formula, functional, remark, work of separation [J/m²]
Au (001)/TiAl-terminated Ti3AlC (111) (antiperovskite type) interface, ML-r²SCAN+rVV10, this method failed a lab check, 4.13
Y (0001)/Hf-terminated SrHfO3 (101) (orthorhombic perovskite type) interface, ML-r²SCAN+rVV10, this method failed a lab check, 1.88
Pt (111)/BiOCl (001) (matlockite type) interface, ML-r²SCAN+rVV10, this method failed a lab check, 0.47
NiAl (110)/Pb-terminated PbTiO3 (100) (tetragonal perovskite type) interface, ML-r²SCAN+rVV10, this method failed a lab check, 0.79
Sb (0001)/TiO2 (110) (brookite structure) interface, ML-r²SCAN+rVV10, this method failed a lab check, 0.32
Pb (111)/WC-terminated W2C (110) (ζ-Fe2N type) interface, ML-r²SCAN+rVV10, this method failed a lab check, 1.96
Ni(111) on B-ended W2B(001) (CuAl2 structure), ML-r²SCAN+rVV10, this method failed a lab check, 4.68
Sn(100) on ZrO2(100) (polar orthorhombic hafnia structure), ML-r²SCAN+rVV10, this method failed a lab check, 0.52